Estimated by a model fitted to DFT

According to estimated r²SCAN+rVV10, Pnnm Bi2O2S(021) on P4/nmm BiOI(001) has a work of separation W_sep of 0.21 J/m2. At the estimated r²SCAN+rVV10 level, cubic Ir(111) grown on orthorhombic ScGe2(010) shows a work of separation W_sep of 4 J/m2. At the estimated r²SCAN+rVV10 level, Fd-3m ZrMo2(111) on Fm-3m YPo(100) shows a work of separation W_sep of 2.41 J/m2. According to estimated r²SCAN+rVV10, TaN(10-10) (P-6m2) grown on tetragonal InPS4(100) (remark: this method failed a lab check: work of separation) has a work of separation W_sep of 0.27 J/m2. At the estimated r²SCAN+rVV10 level, I4/mmm La2BiO2(103) on P63/mmc Ho(0001) shows a work of separation W_sep of 1.99 J/m2. At the estimated r²SCAN+rVV10 level, P-4m2 AlGaAs2(001) [zincblende (100)] on P63/mmc CuScO2(11-20) shows a work of separation W_sep of 1.06 J/m2. At the estimated r²SCAN+rVV10 level, Pm-3m SrMg(100) on Fd-3m ZnGa2O4(100) (remark: this method failed a lab check: work of separation) shows a work of separation W_sep of 3.42 J/m2. According to estimated r²SCAN+rVV10, fcc Pd(111) grown on cubic RhSi(100) has a work of separation W_sep of 3.73 J/m2. According to estimated r²SCAN+rVV10, cubic LaMg(111) grown on cubic Rb2S(111) (remark: this method failed a lab check: work of separation) has a work of separation W_sep of 0.82 J/m2. At the estimated r²SCAN+rVV10 level, orthorhombic Cu2SnTe3(101) grown on orthorhombic Pt3Ge2(001) shows a work of separation W_sep of 1.18 J/m2. According to estimated r²SCAN+rVV10, hexagonal Sr(0001) grown on cubic Ar(100) (remark: this method failed a lab check: work of separation) has a work of separation W_sep of 0.1 J/m2. At the estimated r²SCAN+rVV10 level, hexagonal Co(0001) grown on cubic Nb3Pt(111) shows a work of separation W_sep of 4.01 J/m2. At the estimated r²SCAN+rVV10 level, hexagonal CuS(0001) grown on orthorhombic Ba3P4(110) (remark: this method failed a lab check: work of separation) shows a work of separation W_sep of 1.2 J/m2. At the estimated r²SCAN+rVV10 level, P4/mbm V3B2(100) on Pm-3m TmIn3(110) shows a work of separation W_sep of 3.14 J/m2. At the estimated r²SCAN+rVV10 level, rhombohedral Bi(0001) grown on cubic ZnAl2O4(100) (remark: this method failed a lab check: work of separation) shows a work of separation W_sep of 0.74 J/m2. According to estimated r²SCAN+rVV10, cubic LaTe(100) grown on cubic TiN(100) has a work of separation W_sep of 0.97 J/m2.